Surrogate-model predictions for known or invented materials (not simulated directly)

Q: What does ML-HSE06 with spin–orbit coupling give for Si0.1875Ge0.8125/Si0.625Ge0.25Sn0.125 on AlAs0.75Sb0.25(001) (remark: this method failed a lab check)?
A: The band offset VBM(Si0.1875Ge0.8125) − VBM(Si0.625Ge0.25Sn0.125) is 0.23 eV.

Q: What does ML-r2SCAN give for Nb3Fe on HfO2 (remark: a learned potential made the glass)?
A: The rigid work of separation is 3.07 J m-2.